Machine-learning estimates, not calculations

## 4H-SiC in P6_3mc, no. 186, diffusion of the Y_{C}-V_{C} complex, q=+3
ML-HSE06 results
migration barrier: 5.24 eV

## monoclinic HfO2, silver–yttrium complex (AgHf–YHf)
estimated HSE06 results
pairing energy for Ag_{Hf}′′ + Y_{Hf}′ -> (Ag_{Hf}-Y_{Hf})′′′ (energy released on pairing): -0.18 eV